compound & space group & case & method & remark & result \\
\hline
interface of ZnSe$_{0.0625}$Te$_{0.9375}$ with Hg$_{0.125}$Zn$_{0.875}$Se$_{0.1875}$Te$_{0.8125}$ grown on ZnTe(110) & - & - & ML-HSE06 + SOC & this method failed a lab check & conduction band offset E$_{c}$(Hg$_{0.125}$Zn$_{0.875}$Se$_{0.1875}$Te$_{0.8125}$) − E$_{c}$(ZnSe$_{0.0625}$Te$_{0.9375}$) -0.4 eV \\
RbCaHClF & C2/c & - & ML-DD-r2SCANH & - & estimated bandgap energy 7.5 eV \\
Sb$_{2}$TiRu$_{5}$B$_{2}$ & P$\bar{6}$m2 & neutral V$_\text{B}$, B-rich & ML-DFT (r2SCAN) & - & formation energy 1.1 eV \\
Bi$_{4}$O$_{5}$Se & Cm & - & ML-DFT (r2SCAN) & - & electronic dielectric permittivity ε$_{el}$ (r2SCAN meta-GGA) 7.5 \\
Y$_{2}$Mg$_{3}$Mn$_{5}$O$_{11}$ & P$\bar{1}$ & - & ML-hybrid DFT (HSE06) & - & ΔH$_{f}$ -2.6 eV per atom \\
Ru$_{2}$AuGa$_{3}$ & P4/mmm & - & ML-DFT (r2SCAN) & - & modulus of elasticity in shear 60 GPa \\
K$_{3}$Li$_{3}$As$_{2}$ & Cmce & - & ML-DFT (r2SCAN) & - & electronic dielectric permittivity ε$_{el}$ (r2SCAN meta-GGA) 5.4 \\
Ba$_{2}$Si$_{2}$Te & I$\bar{4}$2d & neutral V$_\text{Si}$, Si-rich & ML-r2SCAN+rVV10 & - & formation energy 1.1 eV \\
zeolite Li-A(BW) (LiAlSiO$_{4}$·H$_{2}$O) & - & - & ML-hybrid DFT (HSE06) & - & estimated bandgap energy 6.8 eV \\
Sr3Ni4Ga2 & C2/m & - & ML-DFT (r2SCAN) & - & ρ(300 K) 28 μΩ cm \\
Ba2MoF8 & C2/m & - & ML-r2SCAN+U & - & K$_{0}$ 48 GPa \\
K2MnTe3 & C2/c & - & ML-r2SCAN+rVV10 & - & ΔH$_{f}$ -0.8 eV per atom \\
interface of ZnTe with Zn$_{0.125}$Mg$_{0.875}$Se grown on InP(001) & - & - & ML-HSE06 + SOC & this method failed a lab check & conduction band offset E$_{c}$(Zn$_{0.125}$Mg$_{0.875}$Se) − E$_{c}$(ZnTe) -0.5 eV \\
Ba$_{9}$Sn$_{5}$Br$_{16}$ & P4/mmm & - & ML-DFT (PBEsol) & - & ΔH$_{f}$ -1.7 eV per atom \\
amorphous Ti61Hf24Zn11Ga4 oxide & - & - & ML-DFT (r2SCAN) & a learned potential made the glass & static dielectric constant ε$_{0}$ 25 \\
BiGeSe$_{4}$ & P$\bar{1}$ & - & ML-r2SCAN+rVV10 & - & ΔH$_{f}$ -0.3 eV per atom \\